A fitted model's guesses for possibly hypothetical materials (not simulated directly).

Within ML-r2SCAN, amorphous Hf51Al28Zr21 oxide (remark: a learned potential made the glass) is found to have an ε(0) of 17.5.